Estimates for ideal, clean interfaces

estimated r2SCAN+rVV10 predicts that Sc(0001) on Co-ended CoSi(111) (FeSi structure) (remark: this method has passed no lab check, and failed one on pairs that react) has an interfacial work of separation of 3.8 J m-2.

estimated r2SCAN+rVV10 gives Pm-3n V3Si(110) on Pnnm Ti2Se(100) an interfacial work of separation of 4 J m-2.

estimated r2SCAN+rVV10 predicts that P-6m2 NbN(10-11) on P63/mmc Sm(0001) has an interfacial work of separation of 3.1 J m-2.

estimated r2SCAN+rVV10 predicts that the P6/mmm YCo5(0001)/Im-3m Na(100) interface has an interfacial work of separation of 1.6 J m-2.

estimated r2SCAN+rVV10 gives the Pm-3m Sc3InN(110)/Pm-3m TmAu(110) interface an interfacial work of separation of 2.1 J m-2.

estimated r2SCAN+rVV10 predicts that the Im-3m W(111)/R-3 CaPtF6(01-12) interface (remark: this method failed a lab check: work of separation) has an interfacial work of separation of 3 J m-2.

estimated r2SCAN+rVV10 gives Pm-3n V3Sb(110) on Pm-3m ScPd3(111) an interfacial work of separation of 3.9 J m-2.

estimated r2SCAN+rVV10 predicts that the P6_3/mmc Zr3Al3C5(0001)/I4/mmm Bi2O2Se(101) interface (remark: this method failed a lab check: work of separation) has an interfacial work of separation of 2 J m-2.

estimated r2SCAN+rVV10 gives the P-3m1 PdTe2(0001)/I4/mcm Hf2Ge(211) interface an interfacial work of separation of 2 J m-2.

estimated r2SCAN+rVV10 predicts that P-62m NaO(0001) on Pbcm TlF(001) has an interfacial work of separation of 0.6 J m-2.

estimated r2SCAN+rVV10 gives Ce(001) on ZnTiO3(10−14) (ilmenite structure) (remark: this method failed a lab check: a work of adhesion's change between two substrates) an interfacial work of separation of 2.3 J m-2.

estimated r2SCAN+rVV10 gives Fm-3m Cu(110) on Ibam Ba2ZnBi2(010) (remark: this method failed a lab check: work of separation) an interfacial work of separation of 1.4 J m-2.

estimated r2SCAN+rVV10 gives the Fm-3m CdF2(111)/Cmcm AgCuS(001) interface an interfacial work of separation of 0.8 J m-2.

estimated r2SCAN+rVV10 gives the P-3m1 PtS2(0001)/Fm-3m Cs2ZrCl6(111) interface an interfacial work of separation of 0.3 J m-2.

estimated r2SCAN+rVV10 predicts that the Pm-3m LaAlO3(100)/R-3c PrAlO3(01-12) interface has an interfacial work of separation of 2.4 J m-2.

estimated r2SCAN+rVV10 predicts that Pnma Ni2Si(101) on P21/c Ba2Bi2O5(10-1) (remark: this method failed a lab check: work of separation) has an interfacial work of separation of 1.2 J m-2.

estimated r2SCAN+rVV10 predicts that the Pnma GdGaO3(100)/F-43m GaN(110) interface has an interfacial work of separation of 2.1 J m-2.

estimated r2SCAN+rVV10 predicts that the P-6m2 WC(10-11)/Fm-3m PrH2(111) interface has an interfacial work of separation of 2.7 J m-2.

estimated r2SCAN+rVV10 gives the Pm-3m RuAl(110)/Pnma Ni2Si(001) interface an interfacial work of separation of 4.2 J m-2.

estimated r2SCAN+rVV10 gives the Im-3m Cr(100)/P-4m2 InGaP2(100) [zincblende (110)] interface (remark: this method failed a lab check: work of separation) an interfacial work of separation of 2.5 J m-2.

estimated r2SCAN+rVV10 predicts that P4/mmm K2PdCl4(201) on Pm-3m CsPbF3(100) has an interfacial work of separation of 0.3 J m-2.

estimated r2SCAN+rVV10 predicts that R-3m KNdS2(10-14) on R3m BaTiO3(11-20) has an interfacial work of separation of 0.9 J m-2.

estimated r2SCAN+rVV10 predicts that the I4_1/amd WB(001)/F-43m ZrCoBi(100) interface (remark: this method failed a lab check: work of separation) has an interfacial work of separation of 3.1 J m-2.

estimated r2SCAN+rVV10 gives Pb(001) on B-ended TiB2(0001) (aluminium diboride structure) (remark: this method has passed no lab check, and failed one on pairs that react) an interfacial work of separation of 2 J m-2.